monoclinic RhPt4Pd2 [C2/m, #12] was studied in ML-r2SCAN, where its electronic density of states at the Fermi level N(E_F) equals 1.4 per eV per atom.